Surrogate-model predictions

We ran ML-estimated r2SCAN+rVV10 on BaMoO3(100) on In4Se3(100) (remark: this method failed a lab check: work of separation) and found that its work of separation is 1.13 J m-2.
When SrTiO3(100) on BaTe(100) is calculated with ML-estimated r2SCAN+rVV10, the work of separation is 0.67 J m-2.
We ran ML-estimated r2SCAN+rVV10 on LaNi2(100) on Xe(111) (remark: this method failed a lab check: work of separation) and found that its work of separation is 0.21 J m-2.
We ran ML-estimated r2SCAN+rVV10 on FePt(101) on Nb2GaC(0001) and found that its work of separation is 4.99 J m-2.